Estimates for ideal, clean interfaces

PdCoO2(01-15)/Bi12GeO20(100) interface; ML-estimated r2SCAN+rVV10 (remark: this method failed a lab check: work of separation); work of separation (WoS) 1.5 J m⁻²
Mg(0001) on a fluorite-structured CdF2(111) substrate; ML-estimated r2SCAN+rVV10 (remark: this method failed a lab check: a work of adhesion's change between two substrates); interfacial cleavage energy 1.7 J m⁻²
Ti2InN(0001)/cubic TaN(100) interface; ML-estimated r2SCAN+rVV10; work of separation (WoS) 4.1 J m⁻²
ZrSi(001)/RbLuO2(10-14) interface; ML-estimated r2SCAN+rVV10 (remark: this method failed a lab check: work of separation); work of separation (WoS) 0.7 J m⁻²
P-43m Cu3TaTe4(100) on P-42m AgIn5Se8(001); ML-estimated r2SCAN+rVV10; work of separation (WoS) 0.9 J m⁻²
R-3m NaInSe2(10-14) on P-62m SrP(10-10); ML-estimated r2SCAN+rVV10; work of separation (WoS) 1 J m⁻²
Ag(111) on TaSi2(10−11) (C40 structure); ML-estimated r2SCAN+rVV10 (remark: this method has passed no lab check, and failed one on pairs that react); interfacial cleavage energy 2.3 J m⁻²
NbSe2(0001)/RbMnF3(100) interface; ML-estimated r2SCAN+rVV10 (remark: this method failed a lab check: work of separation); work of separation (WoS) 0.4 J m⁻²
ScS(100)/Hf2N2S(01-11) interface; ML-estimated r2SCAN+rVV10 (remark: this method failed a lab check: work of separation); work of separation (WoS) 1.2 J m⁻²
Ti2GaC(10-10)/YAlO3(001) interface; ML-estimated r2SCAN+rVV10 (remark: this method failed a lab check: work of separation); work of separation (WoS) 1.5 J m⁻²
CoAl(110) on Mg-ended KMgF3(001) (cubic perovskite structure); ML-estimated r2SCAN+rVV10 (remark: this method failed a lab check: a work of adhesion's change between two substrates); interfacial cleavage energy 0.5 J m⁻²
ScGe2(010)/Ge3N4(10-10) interface; ML-estimated r2SCAN+rVV10 (remark: this method failed a lab check: work of separation); work of separation (WoS) 2.8 J m⁻²
Ti2AlN(0001)/AlN(0001)A interface; ML-estimated r2SCAN+rVV10 (remark: this method failed a lab check: work of separation); work of separation (WoS) 5 J m⁻²
tetragonal YSi2(001)/WC(10-11) interface; ML-estimated r2SCAN+rVV10; work of separation (WoS) 3.6 J m⁻²
I4/mmm TiH2(101) on Fm-3m LaTe(100); ML-estimated r2SCAN+rVV10; work of separation (WoS) 1 J m⁻²
W2C(010)/CdBr2(0001) interface; ML-estimated r2SCAN+rVV10 (remark: this method failed a lab check: work of separation); work of separation (WoS) 1.1 J m⁻²
Ca(100)/TiSi2(010) [Cmcm] interface; ML-estimated r2SCAN+rVV10; work of separation (WoS) 2.2 J m⁻²
FeCo(110)/CoSn2(110) interface; ML-estimated r2SCAN+rVV10; work of separation (WoS) 2.9 J m⁻²
Na2Te(110)/LaSb5O12(10-14) interface; ML-estimated r2SCAN+rVV10; work of separation (WoS) 0.9 J m⁻²
Li(110) on a rock salt-structured TaC(110) substrate; ML-estimated r2SCAN+rVV10 (remark: this method has passed no lab check, and failed one on pairs that react); interfacial cleavage energy 2.9 J m⁻²
SrMg(100)/HfC(100) interface; ML-estimated r2SCAN+rVV10; work of separation (WoS) 1.7 J m⁻²
Pbcm PbO(100) on P21/c Sr2B2O5(101); ML-estimated r2SCAN+rVV10; work of separation (WoS) 0.5 J m⁻²
P4/mmm BaNb4O6(100) on Pm-3m KZnF3(100); ML-estimated r2SCAN+rVV10 (remark: this method failed a lab check: work of separation); work of separation (WoS) 2.1 J m⁻²
Tm(10-11)/NiSi2(111) interface; ML-estimated r2SCAN+rVV10; work of separation (WoS) 3.6 J m⁻²
Cmc21 SrBi2Ta2O9(100) on F-43m ZnSe(100); ML-estimated r2SCAN+rVV10; work of separation (WoS) 1.3 J m⁻²
Fm-3m NiSi2(110) on P-31m PbSb2O6(11-20); ML-estimated r2SCAN+rVV10 (remark: this method failed a lab check: work of separation); work of separation (WoS) 2.2 J m⁻²
monoclinic Ga2O3(100)/AgBr(110) interface; ML-estimated r2SCAN+rVV10; work of separation (WoS) 0.5 J m⁻²
Ti3SiC2(10-12)/SrSe(100) interface; ML-estimated r2SCAN+rVV10 (remark: this method failed a lab check: work of separation); work of separation (WoS) 0.6 J m⁻²
Co2MnSi(110)/Ca3BiN(110) interface; ML-estimated r2SCAN+rVV10 (remark: this method failed a lab check: work of separation); work of separation (WoS) 1.2 J m⁻²
Zr3Te(101)/Tb2O2Te(101) interface; ML-estimated r2SCAN+rVV10 (remark: this method failed a lab check: work of separation); work of separation (WoS) 1.8 J m⁻²
Cu(100)/Fe2B(001) interface; ML-estimated r2SCAN+rVV10; work of separation (WoS) 4.3 J m⁻²
Nb3Au(110)/PtSi(101) interface; ML-estimated r2SCAN+rVV10; work of separation (WoS) 4.1 J m⁻²